Estimates, from a fitted model

Columns: ML-estimated refractive index; ML-estimated incompressibility [GPa]; ML-estimated volume per atom [Å³]; ML-estimated formation enthalpy [eV/at.]; ML-estimated thermal conductivity k [W/(m K)]
BO3Se3Y3 = 2.39, 68, 19.27, -2.7, 2.21
Ba3Ta2CuO9 = 2.13, 139, 13.65, -3.0, 2.54
OSSn (No. 160) = 2.42, 63, 17.79, -1.2, 5.9
K0.85Cs0.15O1.87 = 1.52, 23.4, 19.35, -1.0, 1.17
In3Ag5Hg3S10 = 2.64, 49.1, 23.7, -0.38, 0.60
Br4CuH4Li2O2 = 1.78, 18.9, 16.03, -1.1, 1.25
Be3Ga2Si6O18 (P6/mcc) = 1.59, 174, 11.70, -3.0, 8.6
LaCo0.91Fe0.09O3 = 2.58, 152, 11.24, -2.6, 4.03